These notes report only estimates from a machine-learned model of what the named methods would give, not calculations or measurements. Some random noise has been added.

For the solute segregation energy (energy with the dopant at its preferred interface site less that with it in the semiconductor) of substitutional boron on the Ge site at the interface that Ge(001) forms with NiAs2 (remark: an idealized interface), ML-DFT-r2SCAN yields -0.2 eV.
Applied to gallium at a site normally held by Si at an interface site in the ZrW2/Si(111) stack (remark: an idealized interface), ML-DFT-r2SCAN gives the segregation energy per atom (most stable interface position minus a position inside the semiconductor) as -1.1 eV.
Based on ML-DFT-r2SCAN, the minimum segregation energy (interface minus semiconductor interior, at the most favourable site) for an interface between YGe and Si(001) containing the In_Si substitutional defect (remark: an idealized interface) is estimated at about -1.1 eV.
The ML-DFT-r2SCAN prediction for the segregation energy per atom (most stable interface position minus a position inside the semiconductor) of one aluminum atom in place of a host Si atom at the junction of WGe2 and Si(001) (remark: an idealized interface) is about -0.82 eV.
For an interstitial oxygen atom at an interface site in the Ir2Si/SiGe(001) stack (remark: an idealized interface), the interface segregation energy at the ML-DFT-r2SCAN level of theory is -0.9 eV.
For the Mn_i defect at the plane of contact between a-Sc2O3 and Si3Ge(001) (remark: an idealized interface; a learned potential made the glass), the segregation energy (dopant energy at the best interface site minus that inside the semiconductor) at the ML-DFT-r2SCAN level of theory is about 0.0 eV.
The ML-DFT-r2SCAN interface segregation energy (referenced to the dopant inside the semiconductor, negative if the best interface site attracts it) for the P_Si substitutional defect in the interfacial region of Ga (α-gallium)/Si(111) (remark: an idealized interface) is about -0.42 eV.
Modelling the boron interstitial in the interfacial region of Cd/Si(110) (remark: an idealized interface) with ML-DFT-r2SCAN, one finds that the segregation energy per atom (most stable interface position minus a position inside the semiconductor) is about -2.1 eV.
For the vanadium interstitial at the interface of NbCo2Ga (relaxed from COD 1524143) on Si(001) (remark: an idealized interface), the interface segregation energy expected from ML-DFT-r2SCAN is about -1.81 eV.
The value we adopt for the ML-DFT-r2SCAN best-site segregation energy (interface minus semiconductor interior) of platinum at an interstitial site at the interface that SiGe(110) forms with LaSi2 (remark: an idealized interface) is -3.2 eV.
Density functional theory with ML-DFT-r2SCAN puts the dopant segregation energy (best interface site relative to the semiconductor interior, negative if the interface is preferred) for a substitutional gallium atom sitting between the La (fcc) film and the Ge(001) surface (remark: an idealized interface) at -0.8 eV.
For tin substituting for Si at the boundary between Si(111) and a film of WGe2 (MoSi2 type) (remark: an idealized interface), the segregation energy per dopant atom at the ML-DFT-r2SCAN level of theory is about -0.82 eV.
The predicted dopant segregation energy for the Mn5Ge3 (Mn5Si3 type)/SiGe(110) interface with one tin atom in place of a host Si atom (remark: an idealized interface), using ML-DFT-r2SCAN, is about -0.2 eV.
ML-DFT-r2SCAN predicts the segregation energy (minimum dopant energy over interface sites minus its energy within the semiconductor) for the Nb_i defect at the SiGe(001) face beneath a layer of a-Nb0.9Ti0.1O2.45 (remark: an idealized interface; a learned potential made the glass) to be -2.28 eV.
When a single titanium interstitial located at the Ge(001)/W boundary (remark: an idealized interface) is treated with ML-DFT-r2SCAN, the best-site segregation energy (interface minus semiconductor interior) is -2.31 eV.
The ML-DFT-r2SCAN value of the segregation energy for substitutional tin at the Ge(001) face beneath a layer of RhGe (remark: an idealized interface) is -0.46 eV.
